# Learned estimates of DFT results (not calculations)

F-43m BP(110) on P-3m1 Cs2PtC2(10-10) by ML-r²SCAN+rVV10 with HSE06 band edges => valence-band offset (BP minus Cs$_2$PtC$_2$) -1.2 eV
monoclinic Sn$_2$ZrSe$_3$ (1 0 $\bar{1}$) [P2$_1$/m, #11] by an ML model of the study of adsorption in HSE06+D4 (starting from r²SCAN+rVV10's structures) => HSE06+D4 adsorption energy of sulfur 0.0 eV
amorphous SiO$_2$/HfO$_2$ stack with an oxide layer whose cations are 75% promethium and 25% beryllium by ML-r²SCAN (remark: a learned potential made the glass; this method failed a lab check; the HfO2 is largely crystalline) => ΔV$_{th}$ -0.44 V
orthorhombic Na$_2$AuSb [Cmcm, #63], Mg-on-Na substitution (MgNa) by ML-HSE06 (remark: further charges may be stable) => (+/0) level relative to the valence band maximum 0.7 eV
46.1HfO$_2$-32.7SrO-13.3In$_2$O$_3$-7.9Nb$_2$O$_5$ glass (mol%) by ML-r²SCAN (remark: a learned potential made the glass) => static relative permittivity 17
film of Pt (001) on anatase-type TiO$_2$ (101) by ML-r²SCAN+rVV10 with HSE06 band edges => φ$_{Bn}$ 0.5 eV
KTaO$_3$/NaSbO$_3$ heterojunction on a (001) PbHf$_{0.25}$Sn$_{0.75}$O$_3$ substrate by an ML model of a dielectric-dependent hybrid+SOC (remark: this method failed a lab check) => conduction-band offset (NaSbO$_3$ minus KTaO$_3$) -1.5 eV
orthorhombic Rb$_2$AgW(SH)S$_4$ [Pmm2, #25] by ML-HSE06 => predicted bandgap 2.1 eV
tetragonal Na$_2$CdSiS$_4$ [I$\bar{4}$, #82] by ML-r²SCAN, without spin-orbit coupling, over all directions => m$_e$* 0.3 m0
Sc$_3$W deposited on amorphous ZrO$_2$, with 2 interfacial O atoms per nm² by ML-r²SCAN (remark: a learned potential made the glass) => work of separation with slabs frozen at the interface geometry 4.7 J/m2
Sr2FeSbO6 [P21/c], (110) surface by ML-r²SCAN+U => E$_{vac}$ − E$_{VBM}$ 4.6 eV
Fr7Li5Cd3Mn2Bi2S14 [Cm] by ML-r²SCAN+rVV10 => predicted bandgap 1.5 eV
orthorhombic Na$_3$BiSe$_3$ [Pnma, #62], Br-on-Se substitution (BrSe) by ML-HSE06 (remark: further charges may be stable) => (+/0) level relative to the valence band maximum 1.8 eV
Ba2SiO4 [Pnma] by ML-r²SCAN => low-frequency dielectric constant 17
hexagonal Y$_3$Mg$_3$PtAg$_2$ [P$\bar{6}$2m, #189] by ML-r²SCAN => intraband plasma frequency 3.7 eV
Rh$_3$Mg deposited on amorphous SiO$_2$ by ML-r²SCAN (remark: a learned potential made the glass; this method failed a lab check) => effective gate work function φ$_m$,eff 3.8 eV
ZrRe2 [P63/mmc] by ML-PBEsol => bulk modulus K 278 GPa
trigonal K$_3$La$_6$MnAu$_3$O$_{16}$ [P31m, #157] by ML-HSE06 (remark: without LO-TO splitting) => top zone-centre optical mode 677 cm^-1
amorphous Sn79Ga11Al10 oxide by ML-r²SCAN+rVV10 (remark: a learned potential made the glass) => density 6.2 g cm⁻³
monoclinic LaY$_3$O$_6$ [P2$_1$/m, #11], O$_{\mathrm{i}}$ diffusion, path: the easiest by ML-HSE06 on a learned potential's paths => migration barrier E$_m$ 0.9 eV
hexagonal TiGe$_2$N$_4$ [P6$_3$/mmc, #194] by ML-r²SCAN => low-frequency dielectric constant 24
tetragonal AgCd$_2$GaS$_4$ (0 0 1) [I$\bar{4}$2m, #121], from the bulk band edges by ML-r²SCAN+rVV10 => E$_{vac}$ − E$_{VBM}$ 5.6 eV
cubic YRhBi (1 0 0) [F$\bar{4}$3m, #216] by ML-r²SCAN+rVV10 => surface energy γ 1.3 J/m2
rhombohedral SrBi$_2$O$_3$(TeO$_3$) [R3, #146] by ML-r²SCAN => average linear thermal expansion coefficient at 300 K 12 ×10⁻⁶ K⁻¹